Surrogate-model predictions (not calculations):

hexagonal MgScGaSiPd2 (space group P6_3mc) by ML-r2SCAN => −Re(ε)/Im(ε) at a wavelength of 633 nm 0.10
monoclinic ordered CoPtIn0.5Ga1.5 (space group Cm) by ML-r2SCAN => −Re(ε)/Im(ε) at a wavelength of 633 nm 0.12
tetragonal V-Mo-Ru compound VMoRu2 (space group P4/mmm) by ML-r2SCAN => −Re(ε)/Im(ε) at a wavelength of 633 nm 0.04
monoclinic Sr-Mg-Pt compound SrMg3Pt (space group P2_1/m) by ML-r2SCAN => −Re(ε)/Im(ε) at a wavelength of 633 nm 1.18
tetragonal Zn-Ga-Ir-Rh compound Zn3Ga2Ir2Rh2 (space group I4/mcm) by ML-r2SCAN => −Re(ε)/Im(ε) at a wavelength of 633 nm 0.13
tetragonal Ba-Y-Ag compound BaY2Ag3 (space group P4/mmm) by ML-r2SCAN => −Re(ε)/Im(ε) at a wavelength of 633 nm 0.24
Hf12Zn3Cu3N2O4 (space group Amm2) by ML-r2SCAN => −Re(ε)/Im(ε) at a wavelength of 633 nm 0.02
orthorhombic Y-Sn-Au compound Y6SnAu5 (space group Immm) by ML-r2SCAN => −Re(ε)/Im(ε) at a wavelength of 633 nm 0.12
tetragonal Mg-In-Ir-Au compound Mg4In4Ir2Au (space group P4/mmm) by ML-r2SCAN => −Re(ε)/Im(ε) at a wavelength of 633 nm 0.68
rhombohedral GaLa8Se4S3 (space group R-3m) by ML-r2SCAN+rVV10 => −Re(ε)/Im(ε) at a wavelength of 633 nm 0.33
CaPd2Si (space group P4/mmm) by ML-r2SCAN => −Re(ε)/Im(ε) at a wavelength of 633 nm 0.39
cubic Pt6Cu2Si (platinum copper silicide) (space group Fm-3m) by ML-r2SCAN => −Re(ε)/Im(ε) at a wavelength of 633 nm 0.48
orthorhombic YTe2S (space group Cmcm) by ML-r2SCAN+rVV10 => −Re(ε)/Im(ε) at a wavelength of 633 nm 2.41
rhombohedral Sc2YC2 (scandium yttrium carbide) (space group R-3m) by ML-r2SCAN => −Re(ε)/Im(ε) at a wavelength of 633 nm 0.00
orthorhombic tellurium monoxide (space group Cmcm) by ML-r2SCAN+rVV10 => −Re(ε)/Im(ε) at a wavelength of 633 nm 1.61
cubic La-Zr-Rh-Cu compound LaZrRhCu (space group F-43m) by ML-r2SCAN => −Re(ε)/Im(ε) at a wavelength of 633 nm 0.07
orthorhombic MnSi3Ni8 (space group Immm) by ML-r2SCAN => −Re(ε)/Im(ε) at a wavelength of 633 nm 0.20
tetragonal Cr-Pd-Ag compound Cr2Pd5Ag (space group I4/mmm) by ML-r2SCAN => −Re(ε)/Im(ε) at a wavelength of 633 nm 0.34
monoclinic MgPt3As (magnesium platinum arsenide) (space group C2/m) by ML-r2SCAN => −Re(ε)/Im(ε) at a wavelength of 633 nm 0.18
Li5SbBi (space group P4/mmm) by ML-r2SCAN => −Re(ε)/Im(ε) at a wavelength of 633 nm 0.04
tetragonal Au2Rh3Pd20In15Tl10 (space group P4/mmm) by ML-r2SCAN => −Re(ε)/Im(ε) at a wavelength of 633 nm 0.57
trigonal Sr-Pt-Sn compound Sr2PtSn (space group P-3m1) by ML-r2SCAN+rVV10 => −Re(ε)/Im(ε) at a wavelength of 633 nm 0.34
monoclinic Li4La10Ga5Ge5 (lithium lanthanum gallium germanide) (space group C2/m) by ML-r2SCAN => −Re(ε)/Im(ε) at a wavelength of 633 nm 0.00
trigonal NiTe9PdRuRh2 (space group P-31m) by ML-r2SCAN+rVV10 => −Re(ε)/Im(ε) at a wavelength of 633 nm 0.07
monoclinic Hf-Au-Al compound HfAu2Al3 (space group C2/m) by ML-r2SCAN => −Re(ε)/Im(ε) at a wavelength of 633 nm 0.02
MgPt2PdB (space group P4/mmm) by ML-r2SCAN => −Re(ε)/Im(ε) at a wavelength of 633 nm 0.08
cubic Ba-Ca-Mg-Ir compound Ba2Ca6MgIr (space group Pm-3m) by ML-r2SCAN => −Re(ε)/Im(ε) at a wavelength of 633 nm 0.40
tetragonal Mg3SiNi12 (space group P4/mmm) by ML-r2SCAN => −Re(ε)/Im(ε) at a wavelength of 633 nm 0.51
tetragonal Nd-Co-In compound NdCoIn5 (space group P4/mmm) by ML-r2SCAN => −Re(ε)/Im(ε) at a wavelength of 633 nm 0.01
tetragonal Ta-Mo-Cr compound Ta4Mo3Cr (space group P4/mmm) by ML-r2SCAN => −Re(ε)/Im(ε) at a wavelength of 633 nm 0.08
monoclinic Mg-Ru-Ga compound Mg6RuGa2 (space group C2/m) by ML-r2SCAN => −Re(ε)/Im(ε) at a wavelength of 633 nm 0.27
Sc6Rh5Sn (space group Immm) by ML-r2SCAN => −Re(ε)/Im(ε) at a wavelength of 633 nm 0.42